Values estimated by a neural network (not simulated directly).

| Compound | Symmetry | Case | Functional | Energy of formation [eV] |
|---|---|---|---|---|
| Ba₂CaAl₆O₁₂ | Pca2₁, #29 | neutral Ba vacancy defect, Ba-rich | ML-r2SCAN meta-GGA | 10.80 |
| ErMo₂Si | Pnma, #62 | neutral Mo vacancy defect, Mo-rich | ML-r2SCAN meta-GGA | 2.10 |
| ORh₃Pd₄ | P4/mmm, #123 | neutral O vacancy defect, O-rich | ML-r2SCAN meta-GGA | 1.54 |
| MnSc₂Hf₂Po₅ | C2/m, #12 | neutral Po vacancy defect, Po-rich | ML-r2SCAN meta-GGA | 2.78 |
| Nb₃Fe₅B₂ | P4/mbm, #127 | neutral B vacancy defect, B-rich | ML-r2SCAN meta-GGA | 2.20 |
| TeCuSn₂SiSb₅ | P1, #1 | neutral Cu vacancy defect, Cu-rich | ML-r2SCAN meta-GGA | 0.58 |
| Ba6Ti11NiSO32 | Fm-3m | neutral O vacancy, O-rich | ML-r2SCAN+U | 1.43 |
| Mn₂GaO₄ | Imma, #74 | neutral O vacancy defect, O-rich | ML-r2SCAN meta-GGA | 4.43 |